At the ML-r²SCAN+rVV10 level, Rh(001) on top of CaF2(111) (fluorite structure) (remark: this method failed a lab check) shows a work of separation of 0.59 J/m². According to ML-DFT-r2SCAN, Ba2O8Sn3 in P6_3mc (remark: without LO-TO splitting) has a highest zone-center phonon of 638 cm-1.